Calculated results with some random noise added

formula & symmetry & case & method & depth of the 0/-1 level below the CBM [eV] \\
\hline
wurtzite GaN & P63mc & 1NN complex of C on the N sublattice with Fe on the Ga sublattice & approximate HSE06 & 1.81 \\